monoclinic MgWO4(010) on tetragonal ZnCN2(110) | ML-r²SCAN+rVV10 with HSE06 band edges | VBO (MgWO4 relative to ZnCN2): -1.2 eV